bilayer of CaBr2 / ML-r2SCAN+rVV10 (remark: this method failed a lab check) / work of adhesion (Wad): 0.173 J/m2
a-Si0.8Tm0.2O1.9/InGaAs2 heterojunction / ML-r2SCAN with hybrid band edges (remark: a learned potential made the glass; this method failed a lab check; 4f levels left out) / conduction band lineup (Si0.8Tm0.2O1.9 measured from InGaAs2): 4.21 eV
P63/mmc Sm(0001) on R-3c Fe2O3(0001) / ML-r2SCAN+rVV10 with HSE06 band edges (remark: this method failed a lab check; 4f levels left out) / electron barrier height: 0.94 eV
monolayer PtS2 on NiAl(110) / ML-r2SCAN+rVV10 with HSE06 band edges (remark: this method failed a lab check) / electron barrier height: 1.22 eV